Machine-learning estimates (not first-principles results).

crystal & space group & functional & predicted bandgap energy [eV] \\
\hline
Mg$_2$Be$_4$Al$_4$Cr$_2$Te$_7$Se$_8$ & P$\bar{1}$ & ML-HSE06 & 1.04 \\
BaScSi & P2$_1$3 & ML-HSE06 & 0.00 \\
C$_{18}$H$_{18}$Se$_4$S$_2$ & C2 & ML-HSE06 & 3.12 \\
CsNbCl$_6$ (cesium hexachloroniobate(V)) & C2/c & ML-HSE06 & 3.41 \\
ZnF$_2$ (zinc difluoride) & P4$_2$/mnm & an ML model of an optimally tuned hybrid with spin-orbit coupling & 9.05 \\
Ba4CaO5 & R-3m & ML-HSE06 & 3.50 \\
NaMoS2(AsS4) & Pna21 & ML-HSE06 & 2.25 \\
TaCuGa$_2$Se$_4$ & I$\bar{4}$ & ML-GW (G0W0@HSE06) & 1.64 \\
Cs$_3$AcAs$_2$ & Immm & ML-DD-r²SCANH with spin-orbit coupling & 1.34 \\
HgNbF$_6$ & P$\bar{1}$ & ML-G0W0 with spin-orbit coupling & 5.57 \\
Nb$_2$RuFeSn$_2$ & R3m & ML-HSE06 & 0.96 \\
MgFe$_2$As$_2$O$_7$ & Pnma & ML-HSE06 & 3.45 \\